Estimated by a model fitted to DFT

compound & symmetry & case & functional & remark & result \\
\hline
monoclinic HfO2 & P21/c & first-neighbour pair formed by Sc substituting for Hf and the K interstitial & ML-HSE06 & shallow levels aren't counted & transition level for +1/0 relative to the VBM 0.36 eV \\
silicon & - & Mg on Si's site next to interstitial Ni & ML-predicted HSE06 & shallow levels aren't counted & +1/0 level, VBM-referenced 0.11 eV \\
zinc-blende AlAs & F-43m & one Ni atom in an interstitial position next to the Ga-on-Al substitution & ML-HSE06 & shallow levels aren't counted & +2/+1 charge-state transition energy above the VBM 0.22 eV \\
α-quartz SiO2 & - & As at a site normally held by O as a nearest neighbour of the O_i defect & surrogate HSE06 & shallow levels aren't counted & +3/+2 thermodynamic level (from VBM) 0.69 eV \\
cubic BAs & F-43m & 1NN complex of Sn substituting for B with the Cu_i defect & ML-predicted HSE06 & shallow levels aren't counted & location of ε(+2/0) above the valence band edge 1.15 eV \\
wurtzite ZnO & - & Cu interstitial and one In atom in place of a host Zn atom on neighbouring sites & ML-HSE06 & shallow levels aren't counted & transition level above valence band (+2/0) 2.52 eV \\
α-Al2O3 & - & Mn substituting for Al with the H interstitial as its nearest neighbour & ML-predicted HSE06 & shallow levels aren't counted & +3/+2 level relative to the VBM 0.33 eV \\
wurtzite GaN & - & Li_i defect next to one Cu atom in an interstitial position & surrogate HSE06 & shallow levels aren't counted & +3/+2 level, VBM-referenced 0.06 eV \\
cuprite Cu2O & - & single Br atom replacing O next to substitutional Nb on the Cu site & ML-estimated HSE06 & shallow levels aren't counted & position of the +1/0 level above the VBM 1.56 eV \\
4H-SiC & - & Al at a site normally held by C with F substituting for C as its nearest neighbour & estimated HSE06 & shallow levels aren't counted & transition level for 0/-1 relative to the VBM 3.06 eV \\
cubic Y2O3 & Ia-3 & Cu_i-K_i pair & ML-estimated HSE06 & shallow levels aren't counted & (+4/+3) level measured from the valence band maximum 0.22 eV \\
β-Si3N4 & - & nearest-neighbour pair of substitutional Br on the N site and one Zn atom in place of a host Si atom & ML-estimated HSE06 & shallow levels aren't counted & transition level for 0/-2 relative to the VBM 4.49 eV \\
rutile SnO2 & - & single Y atom replacing Sn with C substituting for O as its nearest neighbour & surrogate HSE06 & shallow levels aren't counted & +3/+1 level relative to the VBM 1.99 eV \\
hexagonal La2O3 & - & In_La-N_O pair & ML-estimated HSE06 & shallow levels aren't counted & location of ε(0/-1) above the valence band edge 2.26 eV \\
quartz-type GeO2 & - & In on the Ge site next to Si at a Ge site & estimated HSE06 & shallow levels aren't counted & ε(0/-1) − E_V 1.38 eV \\
wurtzite BeO & P63mc & Na on Be's site next to Sr on Be's site & ML-estimated HSE06 & shallow levels aren't counted & -1/-3 level, VBM-referenced 9.29 eV \\
zinc-blende InP & - & Ca_In-F_P pair & ML-estimated HSE06 & shallow levels aren't counted & thermodynamic 0/-1 level above the valence band 1.26 eV \\
In0.5Ga0.5As, with In and Ga in alternate (001) planes (the real alloy is mostly random) & - & first-neighbour pair formed by Ta substituting for Ga and Hf occupying one In site & ML-estimated HSE06 & shallow levels aren't counted & energy of the +2/+1 transition above the valence band top 0.32 eV \\
w-AlN & - & nearest-neighbor pair of a Ti atom occupying an Al site and In at an Al site & estimated HSE06 & shallow levels aren't counted & position of the +1/0 level above the VBM 3.56 eV \\
tungstenite (WS2) & P63/mmc & nearest-neighbour pair of N occupying one S site and Se on the S sublattice & surrogate HSE06 & shallow levels aren't counted & transition level for 0/-1 relative to the VBM 0.16 eV \\
HfSiO4 & I41/amd & As_Hf-P_Hf complex & ML-estimated HSE06 & shallow levels aren't counted & -2/-4 level relative to the VBM 5.97 eV \\
zinc-blende ZnSe & F-43m & nearest-neighbor pair of Sr substituting for Zn and As on the Zn site & surrogate HSE06 & shallow levels aren't counted & thermodynamic charge transition level (0/-1) from the valence band 1.71 eV \\
β-Ga2O3 & - & Mo-on-Ga substitution paired with Li on the Ga sublattice at nearest-neighbour distance & surrogate HSE06 & shallow levels aren't counted & ε(0/-1) − E_V 2.91 eV \\
cubic BN & - & one Sr atom in place of a host B atom next to the Ag_B substitutional defect & estimated HSE06 & shallow levels aren't counted & transition level above valence band (-2/-3) 3.64 eV \\